| compound | space group | case | functional | remark | ionisation energy [eV] |
|---|---|---|---|---|---|
| cubic TlLa3O6 | Ia-3, no. 206 | (111) slab | ML-r²SCAN | - | 5.26 |
| orthorhombic ZnTiO3 | Ima2, no. 46 | (201) slab | ML-r²SCAN | - | 6.91 |
| orthorhombic K2TbH5 | Pnma, no. 62 | (011) slab | ML-r²SCAN | 4f levels left out | 4.26 |
| monoclinic SrNd2Ga2O7 | P2_1/c, no. 14 | (001) slab | ML-r²SCAN | 4f levels left out | 5.45 |